orthorhombic ZnAlPS(010) surface (Pna21) by ML-r2SCAN+rVV10 → VBM depth below vacuum 5.90 eV
monoclinic ScSbP3S9 (Pm) by ML-r2SCAN+rVV10 → hole mass 2.95 m0
PdCu3 (110) on a Cd2GeAs4 (001) substrate, lattice match 3 by ML-r2SCAN+rVV10 (remark: this method failed a lab check) → ideal work of separation (W_sep) 2.01 J/m2
Mn3Lu on amorphous HfSiO4 by ML-r2SCAN (remark: a learned potential made the glass; this method failed a lab check) → WF_eff 3.79 eV
orthorhombic BaGaF5 (P21212) by ML-r2SCAN → effective mass of electrons 0.57 m0
interface of β-Al1.5In0.25Ga0.25O3 with β-Al1.25In0.25Ga0.5O3 on a (−201) β-Ga2O3 substrate by an ML model of a dielectric-dependent hybrid + spin-orbit coupling (remark: this method failed a lab check) → valence band step from β-Al1.25In0.25Ga0.5O3 to β-Al1.5In0.25Ga0.25O3 -0.07 eV
orthorhombic Hf3GaO(170) surface (Cmcm) by ML-r2SCAN+rVV10 → E_vac − E_F 3.88 eV
LaInSe3 (P1) by ML-r2SCAN+rVV10 → hole mass 0.86 m0
Cs2NaZrCl6 (Fm-3m) by ML-r2SCAN+rVV10 → hole mass 7.1 m0
monoclinic C19H14BrNO5 (P21) by ML-r2SCAN+rVV10 → effective mass of electrons 10.1 m0
rhombohedral V2CAs2(10-14) surface (R-3m) by ML-r2SCAN → *CO adsorption energy ΔE from r2SCAN -0.83 eV
interface of Ba0.5Pb0.5SnO3 with CaZrO3 on a (001) BaZr0.75Sn0.25O3 substrate by an ML model of a dielectric-dependent hybrid + spin-orbit coupling (remark: this method failed a lab check) → conduction band step from Ba0.5Pb0.5SnO3 to CaZrO3 2.67 eV